According to ML-r2SCAN+rVV10, monoclinic Pb2TiO5 (Pc, No. 7) has an estimated energy gap of 1.22 eV.